Values estimated by a neural network (not calculations).

ML-r2SCAN gives SnMgAsSb in Cc a low-frequency dielectric constant of 14.1. ML-HSE06+D3 predicts that BeSeS in R3m has an estimated band-gap energy of 1.31 eV. ML-r2SCAN+U+rVV10 and HSE06 predicts that PuK2Cl6 in C2/m has a low-frequency dielectric constant of 6.22. ML-r2SCAN with HSE06 band edges predicts that Sn vacancy in CdSnAsP in I212121 (remark: further charges may be stable) has a charge-state transition level (0/+1) referenced to the VBM of 0.28 eV. ML-HSE06 + SOC predicts that In0.3125Al0.6875As/ZnSe0.1875Te0.8125 on ZnTe(110) (remark: this method failed a lab check) has a valence band offset (first layer relative to the second layer) of 0.05 eV. ML-r2SCAN with HSE06's shift gives glassy Si0.81Al0.19O1.712N0.129 (remark: a learned potential made the glass; this method failed a lab check) an estimated E_Tauc of 6.52 eV. ML-r2SCAN with HSE06 band edges predicts that V3Ir on Si(110) (remark: this method failed a lab check) has an electron Schottky barrier of 0.57 eV. ML-r2SCAN predicts that Ga3Al2La in P4/mmm has an elastic shear modulus of 31.9 GPa.